Estimated by a model fitted to DFT

ML-r²SCAN+rVV10 predicts that the PtIn$_2$ (111) (Fm$\bar{3}$m)/NiSb (0001) (P6$_3$/mmc) interface has a work of separation (WoS) of 2.32 J/m2. ML-r²SCAN+rVV10 gives the SrNb$_4$O$_6$ (001) (P4/mmm)/Na (110) (Im$\bar{3}$m) interface a work of separation (WoS) of 1.03 J/m2. ML-r²SCAN+rVV10 gives P4/mmm FePd(101) on P63/mcm Nb5N6(0001) a work of separation (WoS) of 2.56 J/m2. ML-r²SCAN+rVV10 predicts that the Bi (0001)–brookite-type TiO$_2$ (001) interface (remark: this method failed a lab check: a work of adhesion's change between two substrates) has an interfacial cleavage energy of 0.32 J/m2. ML-r²SCAN+rVV10 predicts that the Ta$_2$AlC (0001) (P6$_3$/mmc)/PrCd (111) (Pm$\bar{3}$m) interface has a work of separation (WoS) of 2.99 J/m2. ML-r²SCAN+rVV10 gives the Zr (0001) (P6$_3$/mmc)/TiSi$_2$ (111) (Fddd) interface a work of separation (WoS) of 3.46 J/m2. ML-r²SCAN+rVV10 predicts that the As (0001) (R$\bar{3}$m)/RhSi (110) (P2$_1$3) interface has a work of separation (WoS) of 0.91 J/m2. ML-r²SCAN+rVV10 predicts that Fd-3m Bi2Ru2O7(111) on P63mc ZnS(0001)A (remark: this method failed a lab check: work of separation) has a work of separation (WoS) of 1.34 J/m2. ML-r²SCAN+rVV10 gives the LiGa (111) (Fd$\bar{3}$m)/C (0001) (P6$_3$/mmc) interface a work of separation (WoS) of 0.47 J/m2. ML-r²SCAN+rVV10 predicts that the Ga$_2$AsP (100) (P$\bar{4}$m2) [zincblende (110)]/Rb$_2$S (110) (Fm$\bar{3}$m) interface has a work of separation (WoS) of 0.75 J/m2. ML-r²SCAN+rVV10 gives the SnSe (100) (Pnma)/BaSiF$_6$ (11$\bar{2}$0) (R$\bar{3}$m) interface a work of separation (WoS) of 0.26 J/m2. ML-r²SCAN+rVV10 gives the Cr$_3$C$_2$ (001) (Pnma)/Ta (110) (Im$\bar{3}$m) interface a work of separation (WoS) of 5.69 J/m2. ML-r²SCAN+rVV10 predicts that the TaRu (111) (P4/mmm)/InF$_3$ (10$\bar{1}$1) (R$\bar{3}$c) interface (remark: this method failed a lab check: work of separation) has a work of separation (WoS) of 2.77 J/m2. ML-r²SCAN+rVV10 predicts that the TiN (001)–LaScO$_3$ (010) interface (remark: this method failed a lab check: a work of adhesion's change between two substrates) has an interfacial cleavage energy of 1.59 J/m2. ML-r²SCAN+rVV10 predicts that the TiSi$_2$ (111) (Fddd)/AlF$_3$ (01$\bar{1}$2) (R$\bar{3}$c) interface (remark: this method failed a lab check: work of separation) has a work of separation (WoS) of 0.31 J/m2. ML-r²SCAN+rVV10 gives the Rh (100) (Fm$\bar{3}$m)/SrSe (100) (Fm$\bar{3}$m) interface (remark: this method failed a lab check: work of separation) a work of separation (WoS) of 1.65 J/m2.